These notes report only estimates from a machine-learned model of what the named methods would give, not calculations or measurements. Some random noise has been added.

The ML-estimated HSE06 pairing energy (neutral defects, positive means attraction) for the arsenic–silicon complex (AsO–SiO) in rutile GeO2 (P4_2/mnm, #136) is about 0.5 eV.
Modelling Sr on Si's site next to interstitial Cr in diamond cubic Si (Fd-3m) with ML-estimated HSE06, one finds that the Eb for neutral defects (isolated defects minus complex) is about 2.8 eV.
For the PdCu3 (relaxed from COD 5910109)/Si(110) heterointerface hosting a single Ga atom replacing Si (remark: an idealized interface), we find the ML-estimated r²SCAN dopant segregation energy (positive if the dopant prefers the semiconductor interior to every interface site) to be about -1.1 eV.
The ML-estimated r²SCAN prediction for the best-site segregation energy (interface minus semiconductor interior) of one Hf atom in an interstitial position at the Ge(110) face beneath a layer of LaGe (remark: an idealized interface) is -3.22 eV.
For the trap binding energy (last interstitial only, all species neutral, positive if trapped) of the defect in diamond cubic elemental silicon (Fd-3m, no. 227) made by adding the S_i defect to a monovacancy with four Te substituted in its first shell, ML-estimated HSE06 yields 0.20 eV.
Checked the ML-estimated r²SCAN segregation energy (dopant energy at the best interface site minus that inside the semiconductor) for Ga substituting for Si at the interface that Si(110) forms with Pt7Cu (remark: an idealized interface) and got about -1.1 eV.
For reference, the ML-estimated r²SCAN segregation energy (negative when the best interface site is more stable than a site inside the semiconductor) for the amorphous Ba0.8La0.2O1.1/Si(100) heterointerface hosting one Fe atom in an interstitial position (remark: an idealized interface; a learned potential made the glass) is about 0.07 eV.
At the ML-estimated r²SCAN level, the segregation energy (final minus initial energy as the dopant leaves the semiconductor interior for the best interface site) for a substitutional C atom where ZrN meets Ge(100) (remark: an idealized interface) is about -0.4 eV.
In the ML-estimated HSE06 description of a complex of a substitutional Sb dopant and a Cl interstitial defect in cubic diamond (C), the Eb for neutral defects (isolated defects minus complex) is 3.8 eV.
[ML-estimated HSE06] The binding energy Eb (neutral pair from neutral constituents, positive if bound) for copper in an interstitial position next to sulfur substituting for arsenic in CuAu-I ordered InGaAs₂ (P4̄m2, No. 115, chemically ordered alloy) is 0.0 eV.
Note on interstitial Mn sitting between the Ni3Ge film and the Si(110) surface (remark: an idealized interface): segregation energy (energy change on moving the dopant from inside the semiconductor to its most stable interface site) with ML-estimated r²SCAN is -1.97 eV.
When TiAl(101) in contact with Ti-ended Ti2SnC(0001) across an interface containing N impurities at 1.1e15 cm⁻² (remark: this method has passed no lab check, and failed one on pairs that react) is treated with ML-estimated r2SCAN+rVV10, the relaxed interfacial work of separation is 4.63 J m-2.
For a system consisting of the Ru(0001)/MoO2(100) junction incorporating 12.2 atoms of P per square nanometre (remark: not checked against measurements), the ML-estimated r²SCAN film-substrate work of separation (including relaxation, with the impurity remaining on the surface where it is more stable) is 0.70 J m-2.
ML-estimated HSE06 interstitial binding energy (relative to the existing neutral cluster and a distant neutral interstitial, positive if bound) for diamond-cubic Ge (Fd-3m) containing Nb at an interstitial site attached to the MgV cluster: 2.5 eV.
Q: What is the ML-estimated HSE06 binding energy (energy released on pairing) for neutral pair from neutral constituents for the complex formed by sodium in an interstitial position and platinum in an interstitial position (Naᵢ–Ptᵢ) in rutile GeO₂ (#136)? A: 0.73 eV.
In the ML-estimated HSE06 description of Nb_Al-H_O in θ-Al2O3 (#12), the binding energy for neutral pair from neutral constituents (positive = bound) is 1.7 eV.
